Properties predicted by machine learning.

[ML-r²SCAN+rVV10] a-Ti68Ag10S22 (at.%) (remark: a learned potential made the glass): elastic modulus (E) = 113 GPa
[ML-r²SCAN+U] Re2NaO4 [C2/c]: conduction-band effective mass = 7.3 m0
[ML-r²SCAN with hybrid band edges] a-Y0.8B0.2O1.5/Si heterojunction (remark: a learned potential made the glass; this method failed a lab check): conduction band discontinuity (barrier for electrons) = 1.96 eV
[ML-r²SCAN+rVV10] CdScKSe3 [Cmcm]: conduction-band effective mass = 1.30 m0
[ML-r2SCAN] Li2ICl [P21212]: predicted VBM–CBM gap = 5.21 eV
[ML-r²SCAN+rVV10] interface between Ca(001) and YF3(001) (β-YF3 structure) (remark: this method failed a lab check): reversible work per unit area to separate the interface into two free surfaces = 0.90 J/m2
[ML-r²SCAN+rVV10] SnCu3O5 [P21]: conduction-band effective mass = 2.47 m0
[an ML model of a learned potential] a-Ga8Si4Te73Se15 (at.%): density = 5.31 g/cm^3
[ML-r2SCAN] Ta2Am5O12 [C2/m]: predicted VBM–CBM gap = 0.00 eV
[ML-r2SCAN] Ir [P63/mmc], dilute Mn solute: solution energy relative to the elemental solute = -0.92 eV
[ML-r2SCAN] InMgSc3 [R3m]: ρ(300 K) = 54 μΩ·cm
[ML-r²SCAN+rVV10] Li2O(111) on a MgTiO3(0001) substrate (remark: this method failed a lab check): work per unit area to separate the interface into two free surfaces = 1.45 J/m2
[an ML model of a dielectric-dependent hybrid + SOC] KTaO3–LaScO3 heterointerface, (001) orientation, at the in-plane lattice constant of SrSnO3 (remark: this method failed a lab check): VBO (KTaO3 relative to LaScO3) = 0.04 eV
[ML-r²SCAN+D3] a-Al25Ge29As10Te13S23 (at.%) (remark: a learned potential made the glass): energy of formation (E_form) = -0.50 eV per atom
[ML-r2SCAN] Ti15CrN8 [Imm2]: K_0 = 196 GPa
[ML-r²SCAN+rVV10] NaGaBr4 (sodium tetrabromogallate) [P21/c] (remark: without LO-TO splitting): highest-frequency Γ mode without LO–TO splitting = 283 cm-1
[an ML model of a learned potential] amorphous As24Si13S48Se15: density = 2.72 g/cm^3
[ML-r²SCAN+rVV10 with HSE06 band edges] PtSi(011) deposited on Si2N2O(010) (remark: this method failed a lab check): Φ_Bn = 4.23 eV
[ML-r²SCAN+rVV10] ZrTe2(0001) on an Au(100) substrate (remark: this method failed a lab check): work per unit area to separate the interface into two free surfaces = 0.93 J/m2
[ML-r²SCAN on a learned potential's paths] Y4N3 [Pm-3m], N migration by the vacancy mechanism, path: the easiest: barrier height for migration = 3.18 eV
[ML-r²SCAN+rVV10 with HSE06 band edges] Cs2TeCl6(100) on top of SrTiO3(100): VBO (Cs2TeCl6 relative to SrTiO3) = 0.34 eV
[ML-r2SCAN] Sr2H3I [P-3m1], (0001) surface: surface energy per unit area = 0.34 J/m2
[ML-r2SCAN] Sr6Ca4Ge12Bi8Rh25 [P1]: predicted VBM–CBM gap = 0.00 eV
[an ML model of a dielectric-dependent hybrid + SOC] Ca0.5Sr0.5TiO3–LaSc0.5Ga0.5O3 heterointerface, (001) orientation, at the in-plane lattice constant of KTaO3 (remark: this method failed a lab check): VBO (Sr0.5Ca0.5TiO3 relative to LaGa0.5Sc0.5O3) = 0.24 eV
[ML-HSE06] a-Si25Sb9Se66 (at.%) (remark: a learned potential made the glass): predicted bandgap without tail states = 2.70 eV
[ML-r2SCAN] F dissolved in Pt at 800 K: free energy of grain boundary segregation = -0.59 eV
[ML-r²SCAN+rVV10] P2O5(100) on a Bi2OS2(001) substrate (remark: this method failed a lab check): work per unit area to separate the interface into two free surfaces = 0.16 J/m2
[ML-r²SCAN+rVV10] Ca2O2Br3 [Aem2]: effective hole mass = 2.39 m0
[ML-r2SCAN] Na2Mo21As7Pd7N8 [P21/m]: predicted VBM–CBM gap = 0.00 eV
[ML-HSE06, on the structure from r²SCAN+U] TiCuRb2O4 [C2/m]: high-frequency relative permittivity = 3.30
[ML-r²SCAN+rVV10 with HSE06 band edges] Ta2C(0001) deposited on CaSe(100) (remark: this method failed a lab check): Φ_Bn = 0.14 eV
[ML-r²SCAN with HSE06 band edges] RhLiGeO4 [Imma], V_Rh (remark: further charges may be stable): (+/0) CTL above the VBM = 0.60 eV